Provenance: each value below was estimated by a machine-learned model emulating the named method, and none was calculated or measured. Some random noise has been added.

The surrogate HSE06 number for the binding energy (drop in energy from two distant neutral defects to one neutral pair) of a single Pd interstitial next to a single Sb atom replacing Ge in SiGe, ordered as zinc blende (the real alloy is random) is 0.7 eV.
Checked the surrogate r2SCAN dopant segregation energy (positive if the dopant prefers the semiconductor interior to every interface site) for Sb on the Ge sublattice at the ErSi (CrB type)/Ge(110) interface (remark: an idealized interface) and got -1.20 eV.
For the dopant segregation energy (positive if the dopant prefers the semiconductor interior to every interface site) for Te substituting for Si at the junction of YGa6 and Si(001) (remark: an idealized interface), the surrogate r2SCAN value is -1.6 eV.
For a system consisting of the nearest-neighbour pair of the Pt interstitial and an extra Fe atom between lattice sites in HfSiO4, the surrogate HSE06 association energy (energy released on pairing, with all species neutral) is 1.4 eV.
This section concerns the Mg (hcp)/Si(111) heterointerface hosting an extra Cr atom between lattice sites (remark: an idealized interface), whose interfacial segregation energy (energy at the preferred interface site, taking the semiconductor interior as zero) in surrogate r2SCAN is -0.9 eV.
Estimated bulk-to-interface transfer energy (dopant energy at the best interface site minus that in the semiconductor) for the Sc_i defect at the Zr/Si(111) interface (remark: an idealized interface) (surrogate r2SCAN): about -2.4 eV.
[surrogate r2SCAN] The interfacial segregation energy (energy at the preferred interface site, taking the semiconductor interior as zero) for an extra Zr atom between lattice sites placed at the Lu-on-SiGe(110) interface (remark: an idealized interface) is -2.21 eV.
Estimated best-site segregation energy (interface minus semiconductor interior) for one C atom in an interstitial position at the Tl/Si(001) interface (remark: an idealized interface) (surrogate r2SCAN): -2.37 eV.
Within surrogate r2SCAN, the interface segregation energy (lowest-energy interface site minus semiconductor bulk site) for the Mg_Si substitutional defect in the interfacial region of AuGa/SiGe(001) (remark: an idealized interface) comes to -1.6 eV.
If you need the pair binding energy (neutral charge states, negative if unbound) for substitutional Ni adjacent to a single vacancy in Ge (Fd-3m), surrogate HSE06 gives 1.16 eV.
Modelling a defect pair in ZnO with Li occupying one Zn site next to an interstitial Ni atom with surrogate HSE06, one finds that the pair binding energy (neutral charge states, negative if unbound) is 3.2 eV.
